Estimated by a model fitted to DFT

P63/mmc PtSn(10-10) on Fm-3m NaBr(100) by ML-predicted r2SCAN+rVV10 (remark: this method failed a lab check: work of separation) => separation work 0.38 J/m²
Hf2N2S(01-11)/Ba2HfS4(001) stack by ML-predicted r2SCAN+rVV10 => separation work 0.56 J/m²